A fitted model's guesses for known or invented materials (not simulated directly):

[ML-r2SCAN+rVV10] CsKGeS₂ [P1̄, #2]: enthalpy of formation = -1.1 eV atom⁻¹
[ML-r2SCAN+U+rVV10] La₂MoO₆ [C2/c, #15] (remark: without LO-TO splitting): highest phonon wavenumber at q = 0 (without LO–TO splitting) = 879 1/cm
[ML-r2SCAN] MgIn₂CN₄ [Pc, #7]: direction-averaged phonon thermal conductivity of the isotopically pure crystal at room temperature from the Boltzmann transport equation with r2SCAN = 15 W m⁻¹ K⁻¹
[ML-BEEF-vdW, on RPBE's structures] Zr20Ga3Ge2N10 [P-4m2], (001) surface: H adsorption energy (BEEF-vdW) = -0.2 eV
[ML-HSE06] Rb2PbTiO4 [R3m]: enthalpy of formation = -2.1 eV atom⁻¹
[ML-r2SCAN] Al [P63/mmc], dilute Au solute: solution energy relative to the elemental solute = -0.4 eV
[ML-r2SCAN] amorphous WBHfOx (W:B:Hf = 44:33:23) (remark: a learned potential made the glass): ε(0) = 9
[ML-r2SCAN+rVV10 with HSE06 band edges] CsGaSe₂ [I4̄2d, #122], Cs vacancy (VCs) (remark: further charges may be stable): acceptor level (-/0) above Ev = 0.4 eV
[ML-r2SCAN+rVV10 with HSE06 band edges] Fm3̄m tin telluride (100) on R3̄ calcium hexafluoroplatinate (011̄2): valence-band edge of the film above that of the substrate = 4.1 eV
[ML-r2SCAN] Rb₂OsO₂F₄ [C2/m, #12]: hole effective mass mh* = 24 m_0
[ML-r2SCAN+rVV10] Ni₄Sb₃Te₅ [R3, #146]: predicted electronic band gap = 0.0 eV
[ML-HSE06+D3] ordered Bi₂S₁.₅Se₁.₅ [Pmc2₁, #26]: predicted electronic band gap = 1.5 eV
[ML-r2SCAN+rVV10] P6₃/m silicon nitride (101̄0) grown on P4₂/ncm gold(I) bromide (001) (remark: this method failed a lab check): work of interfacial separation = 0.4 J/m²
[ML-r2SCAN] BaTiAl₈Fe₆Pt₅ [Imm2, #44]: shear modulus G = 59 GPa
[ML-r2SCAN+rVV10] PtSbCl [P4₂/mmc, #131]: shear modulus G = 18 GPa
[ML-r2SCAN+rVV10] P4̄m2 AlGaAs₂(100) [zincblende (110)] grown on P3̄m1 magnesium iodide (0001) (remark: this method failed a lab check): work of interfacial separation = 0.2 J/m²
[ML-r2SCAN] Sc₂₀Ag₅P₄Pt₆ [Pmma, #51]: ωp = 1.6 eV
[ML-r2SCAN] Sr₃Sc₄O₉(0001) surface [R3̄, #148], from the bulk band edges: ionization potential (IP) = 2.4 eV
[ML-HSE06] RbRa₂IO₆ [P4̄m2, #115], neutral O vacancy (VO), O-rich limit: energy of formation = 1.9 eV
[ML-r2SCAN+rVV10] P-6m2 WN(0001) on Fm-3m PbSe(100) (remark: this method failed a lab check): work of interfacial separation = 2.5 J/m²
[an ML model of the study of a defect (r2SCAN, against HSE06's band edges, with one trapped carrier's self-interaction removed)] Ba₃SnO₄ [Pmn2₁, #31], Ag-on-Sn substitution (AgSn) (remark: further charges may be stable): defect formation enthalpy at mid-gap EF under the growth conditions most favourable to the defect = 1.5 eV
[ML-r2SCAN+rVV10] amorphous Si57Ba43 oxide (remark: a learned potential made the glass): gravimetric density = 4.0 g/cm^3
[ML-r2SCAN] PdSiF₆ [R3̄, #148] (remark: without LO-TO splitting): highest phonon wavenumber at q = 0 (without LO–TO splitting) = 733 1/cm
[ML-r2SCAN+rVV10] Zn2P2Se6 [C2/m], neutral Zn vacancy, Zn-rich: energy of formation = 2.4 eV